Rough figures, taken from calculations and perturbed at random.

Question: For β-(AlₓGa₁₋ₓ)₂O₃ (x = 0.25)/β-AlGaO₃, pseudomorphic on β-Ga₂O₃(010), what is the band offset CBM(β-AlGaO₃) − CBM(β-Al₀.₅Ga₁.₅O₃) in approximate dielectric-dependent hybrid + spin-orbit coupling? Answer: about 0.68 eV.
The entry for InₓAl₁₋ₓAs (x = 0.75)/In₀.₅Al₀.₅As₀.₆₈₇₅Sb₀.₃₁₂₅, pseudomorphic on InP(001) records the approximate HSE06 + spin-orbit coupling band offset CBM(In₀.₅Al₀.₅As₀.₆₈₇₅Sb₀.₃₁₂₅) − CBM(In₀.₇₅Al₀.₂₅As) as about 0.4 eV.
For InAs₀.₆₂₅P₀.₂₅Sb₀.₁₂₅/HgₓZn₁₋ₓTe (x = 0.3125), pseudomorphic on GaSb(110) (remark: this method failed a lab check: barrier for electrons), the band offset CBM(Hg₀.₃₁₂₅Zn₀.₆₈₇₅Te) − CBM(InAs₀.₆₂₅P₀.₂₅Sb₀.₁₂₅) at the approximate HSE06 + spin-orbit coupling level of theory is about 1.0 eV.
As for In0.1875Al0.375Ga0.4375N/GaN on GaN(0001), the band offset CBM(GaN) − CBM(In₀.₁₈₇₅Al₀.₃₇₅Ga₀.₄₃₇₅N) with approximate HSE06 + spin-orbit coupling comes out at 0.18 eV.
Checked the approximate dielectric-dependent hybrid + spin-orbit coupling band offset CBM(β-In₀.₂₅Ga₁.₇₅O₃) − CBM(β-Al₀.₂₅In₀.₅Ga₁.₂₅O₃) for β-Al₀.₂₅In₀.₅Ga₁.₂₅O₃/β-(InₓGa₁₋ₓ)₂O₃ (x = 0.125), pseudomorphic on β-In₀.₂₅Ga₁.₇₅O₃(2̄01) and got 0.28 eV.
[approximate HSE06 + spin-orbit coupling] The band offset CBM(In₀.₃₇₅Ga₀.₆₂₅P) − CBM(Al₀.₁₈₇₅Ga₀.₈₁₂₅As) for Al0.1875Ga0.8125As/In0.375Ga0.625P on GaAs(001) is 0.00 eV.
Within approximate HSE06 + spin-orbit coupling, the band offset CBM(AlAs) − CBM(GaAs₀.₇₅Sb₀.₂₅) for GaAs0.75Sb0.25/AlAs on GaAs(001) comes to about 0.0 eV.
Based on approximate HSE06 + spin-orbit coupling, the band offset CBM(In₀.₁₈₇₅Al₀.₈₁₂₅As) − CBM(GaAs₀.₁₂₅Sb₀.₈₇₅) for GaAs₁₋ₓSbₓ (x = 0.875)/InₓAl₁₋ₓAs (x = 0.1875), pseudomorphic on InP(001) is estimated at about -0.2 eV.
Our approximate HSE06 + spin-orbit coupling estimate of the band offset CBM(In₀.₃₇₅Al₀.₆₂₅P) − CBM(In₀.₂₅Al₀.₇₅P) for In0.25Al0.75P/In0.375Al0.625P on GaP0.75Sb0.25(001) is 0.29 eV.
With exchange and correlation described by approximate HSE06 + spin-orbit coupling, the band offset CBM(GaAs₀.₄₃₇₅P₀.₄₃₇₅Sb₀.₁₂₅) − CBM(Ge₀.₉₀₆₂₅Sn₀.₀₉₃₇₅) for Ge0.90625Sn0.09375/GaAs0.4375P0.4375Sb0.125 on GaAs(110) (remark: this method failed a lab check: barrier for electrons) is about 0.2 eV.
Within the approximate HSE06 + spin-orbit coupling approximation, the band offset CBM(Ge) − CBM(Si₀.₄₀₆₂₅Ge₀.₅₉₃₇₅) for Si₁₋ₓGeₓ (x = 0.59375)/Ge, pseudomorphic on Si₀.₁₈₇₅Ge₀.₈₁₂₅(001) takes the value about 0.22 eV.
Entry for GaAs₁₋ₓSbₓ (x = 0.4375)/InₓAl₁₋ₓAs (x = 0.1875), pseudomorphic on InP(110): approximate HSE06 + spin-orbit coupling band offset CBM(In₀.₁₈₇₅Al₀.₈₁₂₅As) − CBM(GaAs₀.₅₆₂₅Sb₀.₄₃₇₅) = about 0.2 eV.
The approximate HSE06 + spin-orbit coupling band offset CBM(AlAs) − CBM(AlP) for AlP/AlAs, pseudomorphic on AlP(110) is -0.25 eV.
